ML estimates for known or invented materials (not calculations).

At the ML-r²SCAN+rVV10 with HSE06 band edges level, pyrochlore Gd2Ti2O7(100) deposited on mullite-type Bi2Al4O9(010) (remark: 4f levels left out) shows a valence band step from Bi2Al4O9 to Gd2Ti2O7 of -0.45 eV.
According to ML-r²SCAN+rVV10 with HSE06 band edges, cubic CdF2(110) deposited on hexagonal MgO(11-20), fit 3 has a valence band step from MgO to CdF2 of -2.31 eV.
According to ML-r²SCAN+rVV10 with HSE06 band edges, Cmc21 Si2N2O(100) on P3121 Te(10-10), fit 2 has a valence band step from Te to Si2N2O of -3.06 eV.
According to ML-r²SCAN+rVV10 with HSE06 band edges, trigonal B2O3(01-11) deposited on tetragonal AlInAs2(100) [zincblende (110)], fit 2 has a valence band step from AlInAs2 to B2O3 of -4.42 eV.
According to ML-r²SCAN+rVV10 with HSE06 band edges, tetragonal CuGaSe2(110) deposited on trigonal SiO2(01-11) has a valence band step from SiO2 to CuGaSe2 of 3.53 eV.
At the ML-r²SCAN+rVV10 with HSE06 band edges level, cubic HfO2(111) deposited on tetragonal BaWO4(101) shows a valence band step from BaWO4 to HfO2 of 0.30 eV.
At the ML-r²SCAN+rVV10 with HSE06 band edges level, monoclinic ScAl3N4(010) [wurtzite (11-20)] deposited on monoclinic Sr2B2O5(001) shows a valence band step from Sr2B2O5 to ScAl3N4 of 1.58 eV.
According to ML-r²SCAN+rVV10 with HSE06 band edges, F-43m LuNiSb(110) on P-3m1 AgScSe2(10-14) has a valence band step from AgScSe2 to LuNiSb of 0.77 eV.
According to ML-r²SCAN+rVV10 with HSE06 band edges, Fm-3m BaO(100) on P-42m AgIn5Se8(001) has a valence band step from AgIn5Se8 to BaO of 0.49 eV.
At the ML-r²SCAN+rVV10 with HSE06 band edges level, post-perovskite CaPtO3(110) deposited on monoclinic BiVO4(010) shows a valence band step from BiVO4 to CaPtO3 of 0.90 eV.
According to ML-r²SCAN+rVV10 with HSE06 band edges, rhombohedral Al2O3(01-12) deposited on hexagonal MoTe2(0001) has a valence band step from MoTe2 to Al2O3 of -2.91 eV.
According to ML-r²SCAN+rVV10 with HSE06 band edges, orthorhombic Ba2ZnBi2(010) deposited on monoclinic Ga4GeO8(001) has a valence band step from Ga4GeO8 to Ba2ZnBi2 of 4.23 eV.
At the ML-r²SCAN+rVV10 with HSE06 band edges level, tetragonal Tb2O2Te(103) deposited on monoclinic BiVO4(110) (remark: 4f levels left out) shows a valence band step from BiVO4 to Tb2O2Te of 2.51 eV.
At the ML-r²SCAN+rVV10 with HSE06 band edges level, rhombohedral Th3N4(0001) deposited on monoclinic Zn3Mo2O9(10-2) shows a valence band step from Zn3Mo2O9 to Th3N4 of 2.32 eV.
According to ML-r²SCAN+rVV10 with HSE06 band edges, rhombohedral KLaTe2(0001) deposited on cubic Ge(110) has a valence band step from Ge to KLaTe2 of -0.08 eV.
At the ML-r²SCAN+rVV10 with HSE06 band edges level, cubic CoAl2O4(110) deposited on cubic BaSnO3(110) shows a valence band step from BaSnO3 to CoAl2O4 of 1.48 eV.